A fitted model's guesses for possibly hypothetical materials:

crystal  symmetry  system  theory  remark  result
hexagonal AuSn(10-10) on tetragonal lithium hydroxide (001)  -  -  ML-r²SCAN+rVV10 with HSE06 band edges  this method failed a lab check  ΦBn 3.52 eV
MgAg3Mn  C2/c  -  ML-r2SCAN meta-GGA  -  predicted band gap Eg 0.00 eV
Mg3Pd20P6  Fm-3m, cubic  -  ML-DFT-LDA  -  predicted band gap Eg 0.00 eV
a-Si0.8Ta0.2O2.1–3C-SiC interface  -  -  ML-r²SCAN with hybrid band edges  a learned potential made the glass; this method failed a lab check  electron injection barrier 2.67 eV
germanium(110) covered by Re3B  -  -  ML-r²SCAN with HSE06 band edges  this method failed a lab check  ΦBn 0.47 eV
Eu3Ga5O9N2  P3m1, trigonal  -  ML-HSE06 hybrid DFT  -  predicted band gap Eg 1.96 eV
PdCuAu  Imm2  (110) surface  ML-RPBE  -  OH adsorption energy using the revised PBE functional of Hammer, Hansen and Nørskov 0.91 eV
tetragonal barium trisulfide (101)/trigonal samarium oxysulfide (01-11) heterojunction  -  -  ML-r²SCAN+rVV10 with HSE06 band edges  4f levels left out  valence band offset ΔEv (positive if lower in Sm2O2S) 0.59 eV
amorphous Co73W13Sc14  -  -  ML-r2SCAN meta-GGA  a learned potential made the glass  ΔE_form 0.10 eV per atom
cubic cesium(100) on a cubic molybdenum(110) substrate  -  -  ML-r²SCAN+rVV10  this method failed a lab check  work of separation per unit area 0.99 J/m2
beryllium(0001) coating on strontium orthotitanate (001)  -  -  ML-r²SCAN+rVV10 with HSE06 band edges  -  ΦBn 1.69 eV
NbCl2Zn  I4/mmm, tetragonal  neutral vacant Nb site (Va_Nb), niobium-rich environment  ML-r2SCAN meta-GGA  -  formation enthalpy 1.17 eV
R-3m PdCoO2(01-15) on P63/mmc C(0001)  -  -  ML-r²SCAN+rVV10  this method failed a lab check  work of separation per unit area 0.71 J/m2
nickel monoaluminide (110) coating on palladium silicide (10−11)  -  -  ML-r²SCAN+rVV10  this method failed a lab check  interface separation energy 2.71 J/m2
SrMgMnS3  P2_12_12_1, orthorhombic  at T = 300 K  ML-r2SCAN meta-GGA  -  kL (no isotope scattering) 1.42 W/(m·K)
junction between K0.5Na0.5Nb0.5Sb0.5O3 and calcium stannate (substrate: YLuO3(001))  -  -  an ML model of a dielectric-dependent hybrid with spin–orbit coupling  this method failed a lab check  conduction band offset ΔEc (positive if lower in K0.5Na0.5Nb0.5Sb0.5O3) -0.09 eV
Mo3PdC  Pm-3m  (110) surface  ML-r2SCAN meta-GGA  -  surface energy 2.69 J/m2
Cu2HfTe2Se  C2/m  As on Se's site, in the growth that favours it most  ML-r²SCAN with HSE06 band edges  further charges may be stable  formation energy for EF in the middle of the band gap 0.32 eV
orthorhombic strontium pyroniobate (010)/tetragonal zirconia(100) heterojunction  -  -  ML-r²SCAN+rVV10 with HSE06 band edges  -  valence band offset ΔEv (positive if lower in ZrO2) -0.82 eV
a-Sn0.45Si0.28Zn0.18In0.09O1.78  -  -  ML-r²SCAN+rVV10  a learned potential made the glass  material density 5.23 g/cc
CsRbCdSnSe4  I222, orthorhombic  -  ML-r²SCAN+rVV10  -  incompressibility 21.1 GPa
C3H3LiMnO6  P2_13, cubic  -  ML-r²SCAN+U  -  ΔEf -1.33 eV per atom
TlBF6  R-3m  F vacancy  ML-r²SCAN with HSE06 band edges  further charges may be stable  trap level Et − Ev (+/0) 3.61 eV
single-layer bismuth selenide in contact with niobium nitride (100)  -  -  ML-r²SCAN+rVV10  -  energy per unit area to separate the interface into unrelaxed slabs 1.55 J/m2
junction between Mg0.0625Cd0.9375Te and Zn0.125Cd0.25Mg0.625Te (substrate: InSb(001))  -  -  ML-HSE06 with spin–orbit coupling  this method failed a lab check  valence band offset ΔEv (positive if lower in Zn0.125Cd0.25Mg0.625Te) 0.32 eV
pyrite-type magnesium dioxide  -  substitutional Cl on the O site (Cl_O)  ML-r²SCAN with HSE06 band edges  further charges may be stable  trap level Et − Ev (0/−) 3.26 eV
C12H13Br2N3Mg  P-1, triclinic  -  ML-r²SCAN+rVV10  -  hole effective mass mh* 6.1 m₀
Ta3Rh8Sn5  Cm, monoclinic  neutral vacant Rh site (Va_Rh), rhodium-rich environment  ML-r2SCAN meta-GGA  -  formation enthalpy 1.27 eV
sodium tetrahydroaluminate  Pnma, orthorhombic  -  ML-HSE06 hybrid DFT  -  ion-clamped dielectric constant 2.75
Pbcn Mo2C(101) on Pmn21 AgCu2PS4(010)  -  -  ML-r²SCAN+rVV10 with HSE06 band edges  this method failed a lab check  ΦBn 1.78 eV
YBi3Se6  P2_1/m, monoclinic  Y antisite on the Bi site (Y_Bi), under the most favorable growth conditions for the defect  ML-r²SCAN+rVV10 with HSE06 band edges  further charges may be stable  formation energy for EF in the middle of the band gap 0.11 eV
NpI2Cl  C2/m, monoclinic  -  ML-r²SCAN+rVV10  -  me* 8.7 m₀